- C10H11CdFO8 in No. 2: ML-r2SCAN+rVV10 longitudinal speed of sound 3.86 km/s
- La7AmFe2Ni14B16 in Im-3m: ML-DFT-r2SCAN longitudinal speed of sound 5.72 km/s
- Hf5ZrS6 in No. 12: ML-DFT-r2SCAN longitudinal speed of sound 4.95 km/s
- Gd2Si5Ir4Rh2 in No. 63: ML-DFT-r2SCAN longitudinal speed of sound 5.29 km/s
- Ca3B2N4 in C2/c: ML-DFT-r2SCAN longitudinal speed of sound 7.52 km/s
- Li2Nd2Si3 in Cmcm: ML-DFT-r2SCAN longitudinal speed of sound 5.59 km/s
- Pd2Te3 in No. 166: ML-r2SCAN+rVV10 longitudinal speed of sound 3.49 km/s
- Mn2Ni4RuGe in No. 166: ML-DFT-r2SCAN longitudinal speed of sound 5.63 km/s
- BiCo2O2 in No. 139: ML-DFT-r2SCAN longitudinal speed of sound 4.18 km/s
- Al15Mn in No. 187: ML-DFT-r2SCAN longitudinal speed of sound 7.00 km/s
- YbPd2Ti2 in I4/mmm: ML-DFT-r2SCAN longitudinal speed of sound 4.31 km/s
- LiZn2ScS4 in No. 31: ML-r2SCAN+rVV10 longitudinal speed of sound 5.19 km/s